Surrogate-model predictions

ML-r2SCAN+rVV10 gives a film of P-4m2 AlInP$_{2}$(001) [zincblende (100)] on Cmc2$_{1}$ Rb$_{2}$Se$_{3}$(010) a work of separation of 0.6 J/m^2.

ML-r2SCAN+rVV10 predicts that a film of P6$_{3}$/mmc MnTe(10-10) on P-3m1 Mg$_{3}$Sb$_{2}$(10-11) has a work of separation of 0.4 J/m^2.

ML-r2SCAN+rVV10 gives Pnma YAlO3(110) on R-3m Sr3P2O8(0001) a work of separation of 1.3 J/m^2.

ML-r2SCAN+rVV10 gives a film of P4$_{1}$2$_{1}$2 Ti$_{5}$Si$_{4}$(001) on F-43m YPtSb(110) (remark: this method failed a lab check: work of separation) a work of separation of 2.3 J/m^2.

ML-r2SCAN+rVV10 predicts that a film of P-42m AgIn$_{5}$Se$_{8}$(001) on Pm-3m ScF$_{3}$(100) has a work of separation of 0.3 J/m^2.

ML-r2SCAN+rVV10 predicts that a film of P-42$_{1}$c Pd$_{4}$Se(100) on I4/m CsAgO(110) (remark: this method failed a lab check: work of separation) has a work of separation of 1.1 J/m^2.

ML-r2SCAN+rVV10 gives a film of Pm-3m Cu$_{3}$Au(100) on P-42$_{1}$c Pd$_{4}$S(001) a work of separation of 3.8 J/m^2.

ML-r2SCAN+rVV10 predicts that a film of C2/m Ni$_{3}$Sn$_{4}$(20-1) on Fd-3m Ge(111) (remark: this method failed a lab check: work of separation) has a work of separation of 2 J/m^2.

ML-r2SCAN+rVV10 gives P-6m2 WN(10-10) on P63/mmc InGaO3(0001) (remark: this method failed a lab check: work of separation) a work of separation of 1 J/m^2.

ML-r2SCAN+rVV10 gives a film of Fm-3m Na$_{2}$S(110) on Cmcm BaZnOS(110) a work of separation of 1 J/m^2.

ML-r2SCAN+rVV10 predicts that a film of R-3m Ti$_{8}$C$_{5}$(01-12) on P4/mmm FeNi(001) has a work of separation of 3.6 J/m^2.

ML-r2SCAN+rVV10 predicts that a film of Pm-3m MgPd(111) on Pnma Sb$_{2}$S$_{3}$(100) (remark: this method failed a lab check: work of separation) has a work of separation of 1.5 J/m^2.